SrMgS₂(101̄4) surface [R3̄m, rhombohedral] by ML-r2SCAN+rVV10 → surface energy σ 0.51 J/m²
AgNbO₃/Sr₀.₅Ca₀.₅TiO₃ heterojunction, coherently strained to (001)-oriented Ba₀.₅Sr₀.₅TiO₃ by an ML model of a dielectric-dependent hybrid+SOC (remark: this method failed a lab check) → electron barrier from AgNbO₃ into Ca₀.₅Sr₀.₅TiO₃ 0.70 eV